The following values are all machine-learning estimates of the named functional's results, rather than calculations or measurements. Some random noise has been added.

The surrogate hybrid DFT (HSE06) functional places the total binding energy (fully separated minus clustered, neutral charge states throughout) for the Te3SnV complex in diamond cubic Si at about 8.7 eV.
Checked the surrogate DFT (r2SCAN) separation energy per unit area (after relaxation, impurity kept on the side that minimizes the energy) for RuAl (110) on NaCl (110) with boron at a coverage of 0.17 ML trapped beneath the film (remark: not checked against measurements) and got 0.4 J m⁻².
We consider the HfMo2/Si (001) interface with tantalum at an interstitial site (remark: an idealized interface), for which the surrogate DFT (r2SCAN) segregation energy per atom (most stable interface position minus a position inside the semiconductor) is about -4.1 eV.
The surrogate r2SCAN+rVV10 value of the relaxed film-substrate work of separation for B-ended TaB2 (0001) covered first with 6.9 atoms/nm² of hydrogen and then with Be (0001) (remark: this method has passed no lab check, and failed one on pairs that react) is 0.86 J m⁻².
Here the Eb for neutral pair from neutral constituents (positive means attraction) for interstitial tungsten adjacent to a substitutional yttrium impurity at the gallium site in GaN is given by surrogate hybrid DFT (HSE06) as 0.38 eV.
Surrogate DFT (r2SCAN) | an interstitial boron atom where amorphous Zr0.8Sc0.2O1.9 meets Ge (001) (remark: an idealized interface; a learned potential made the glass) | segregation energy (energy change on moving the dopant from inside the semiconductor to its most stable interface site) | -4.8 eV
With the surrogate hybrid DFT (HSE06) functional, the binding energy (positive if they attract) (between neutral defects) for the Li–F complex (Li_i–F_Ge) in diamond-cubic germanium works out to about 1.7 eV.
We consider the Mg (0001)-on-TiC (001) interface carrying chlorine at 1/2 monolayer coverage (remark: not checked against measurements), for which the surrogate DFT (r2SCAN) relaxed work of separation (cost per unit area of detaching the film, with the impurity on the more favourable face) is 0.9 J m⁻².
For substitutional phosphorus on the Si site at the interface that Si (111) forms with Zn (remark: an idealized interface), the segregation energy per atom (most stable interface position minus a position inside the semiconductor) at the surrogate DFT (r2SCAN) level of theory is about -1.3 eV.
For reference, the surrogate hybrid DFT (HSE06) cumulative binding energy for a vacant site bordered by one P and one Zn in substitutional positions in diamond-cubic germanium (remark: all defects neutral) is 2.4 eV.
Density functional theory with surrogate hybrid DFT (HSE06) puts the pair binding energy for neutral pair from neutral constituents (positive = bound) for the Auᵢ–Pdᵢ pair in diamond cubic Si at 0.8 eV.
The predicted interfacial segregation energy for a substitutional arsenic atom at the buried interface of AgZn-covered Si (111) (remark: an idealized interface), using surrogate DFT (r2SCAN), is about -1.0 eV.
For a single aluminum atom replacing Si at the junction of W (bcc) and Si (110) (remark: an idealized interface), we find the surrogate DFT (r2SCAN) energy of segregation (dopant at the optimal interface site minus dopant in the semiconductor) to be -1.0 eV.
